Machine-learning estimates (not first-principles results):

ML-r²SCAN+rVV10 gives orthorhombic antiperovskite Ba<sub>3</sub>GeO(010) with an orthorhombic LaInO<sub>3</sub>(100) overlayer (remark: this method failed a lab check) a work per unit area to separate the interface into two free surfaces of 1.32 J/m^2.
ML-r2SCAN gives K<sub>6</sub>Ca<sub>4</sub>CuAuO<sub>12</sub> [C2/m] a hole effective mass of 6.4 m_0.
ML-r2SCAN gives a LaPt<sub>2</sub>/GaAs(100) Schottky contact an interfacial energy of 0.11 J/m^2.
ML-r2SCAN predicts that Hf<sub>2</sub>ZrAl [C222<sub>1</sub>] has a formation energy of -0.22 eV per atom.
ML-r2SCAN predicts that Sc<sub>2</sub>Cr<sub>2</sub>Fe<sub>2</sub>Cu<sub>2</sub>S<sub>9</sub> [I4<sub>1</sub>md] has a shear elastic modulus of 37.4 GPa.
ML-r2SCAN predicts that a MoIr/Cd<sub>2</sub>SeTe(001) Schottky contact has an interfacial energy of 1.45 J/m^2.
ML-r²SCAN+rVV10 gives Au<sub>11</sub>Sb [Cm] a shear elastic modulus of 17.7 GPa.
ML-PBEsol predicts that Li3Mn3O8 [Pmna] has a B<sub>0</sub> of 125 GPa.
ML-r²SCAN with HSE06's shift predicts that amorphous Ga17S83 (remark: a learned potential made the glass; this method failed a lab check) has a predicted E<sub>Tauc</sub> of 2.02 eV.
ML-r²SCAN on a learned potential's paths gives gallium vacancy diffusion in Ga<sub>2</sub>Ni<sub>3</sub> [Ia-3] (ion charge: 3, path: the easiest) an E<sub>mig</sub> of 0.71 eV.
ML-r²SCAN+rVV10 predicts that the (0 1 0) Sc<sub>2</sub>SnS surface [Cmcm] has a surface energy σ of 0.80 J/m^2.
ML-r²SCAN+rVV10 with HSE06 band edges gives a film of Cr(110) on CaZrO<sub>3</sub>(001) a Φ<sub>Bn</sub> of 1.05 eV.
ML-r²SCAN+rVV10 gives the (103) surface of SrGa2As2 [I4/mmm] a surface energy σ of 0.50 J/m^2.
ML-r²SCAN, from the Fermi surface predicts that RbHf2Zr4As4Se4 [P2/m] has an average plasma frequency of 3.23 eV.
ML-r²SCAN+rVV10 with HSE06 band edges predicts that tetragonal K<sub>2</sub>MgH<sub>4</sub>(001) grown on hexagonal BaAgP(0001) has a barrier height for holes going from K<sub>2</sub>MgH<sub>4</sub> to BaAgP of -3.28 eV.
ML-r²SCAN+rVV10 gives rhombohedral RbLuS<sub>2</sub>(0001) with a trigonal BaMg<sub>2</sub>Sb<sub>2</sub>(10-11) overlayer (remark: this method failed a lab check) a work per unit area to separate the interface into two free surfaces of 0.20 J/m^2.
ML-HSE06 predicts that the (01-12) ZnCd<sub>2</sub>O<sub>3</sub> surface [R-3m] (from the bulk band edges) has an ionization potential (IP) of 6.01 eV.
ML-r2SCAN gives non-crystalline Si<sub>0.7</sub>La<sub>0.21</sub>Mg<sub>0.09</sub>O<sub>1.43</sub>N<sub>0.25</sub> (remark: a learned potential made the glass) a ΔE<sub>f</sub> of -2.78 eV per atom.
ML-r2SCAN predicts that the Pd<sub>3</sub>Hf/amorphous HfSiO<sub>4</sub> interface (remark: a learned potential made the glass) has an unrelaxed W<sub>sep</sub> of 1.08 J/m^2.
ML-r²SCAN with HSE06 band edges gives a Co<sub>Hg</sub> center in mercury(II) sulfide [F-43m] (growth conditions giving the lowest defect formation energy) (remark: further charges may be stable) a formation energy with the Fermi level at midgap of 0.18 eV.
ML-r2SCAN predicts that MgZrMn<sub>2</sub>Te<sub>2</sub> [P4mm] has a B<sub>0</sub> of 55 GPa.
ML-r²SCAN+rVV10 predicts that amorphous Zr68Al17Ta15 oxide (remark: a learned potential made the glass) has an energy of formation of -3.49 eV per atom.
ML-HSE06 gives CdPtTeO<sub>6</sub> [P-31c] a predicted energy gap of 3.21 eV.
ML-r2SCAN gives the Ta<sub>3</sub>Mg/amorphous HfO<sub>2</sub> interface (remark: a learned potential made the glass) an unrelaxed W<sub>sep</sub> of 2.36 J/m^2.
ML-r²SCAN+rVV10 with HSE06 band edges gives cubic Rb<sub>2</sub>TeCl<sub>6</sub>(110) grown on tetragonal Rb<sub>2</sub>CaH<sub>4</sub>(001) a barrier height for holes going from Rb<sub>2</sub>TeCl<sub>6</sub> to Rb<sub>2</sub>CaH<sub>4</sub> of -1.60 eV.
ML-r²SCAN+rVV10 with HSE06 band edges gives a cubic TbHg(110)/cubic BeS(100) Schottky contact (remark: this method failed a lab check; 4f levels left out) a Φ<sub>Bn</sub> of 1.30 eV.
ML-r²SCAN+rVV10 predicts that LiCF<sub>5</sub> [P-1] has a shear elastic modulus of 8.9 GPa.
ML-r²SCAN+rVV10 with HSE06 band edges gives tetragonal Sr<sub>2</sub>TiO<sub>4</sub>(001) grown on orthorhombic Al<sub>4</sub>CO<sub>4</sub>(010) a barrier height for holes going from Sr<sub>2</sub>TiO<sub>4</sub> to Al<sub>4</sub>CO<sub>4</sub> of 1.40 eV.
ML-RPBE gives the (0 3 1) Ca<sub>2</sub>Ni<sub>3</sub>Zn<sub>5</sub> surface [Ibam] an E<sub>ads</sub>(H) from RPBE of -0.38 eV.
an ML model of a learned potential gives non-crystalline Si<sub>13</sub>As<sub>13</sub>S<sub>74</sub> (at.%) a mass per unit volume of 2.11 g/cm^3.
ML-r²SCAN+rVV10 gives Sr2SnHgS5 [Cmc21] a shear elastic modulus of 21.0 GPa.
ML-HSE06 gives Nd<sub>3</sub>Si<sub>2</sub>S<sub>8</sub>Br [C2/c] an ion-clamped dielectric constant of 5.48.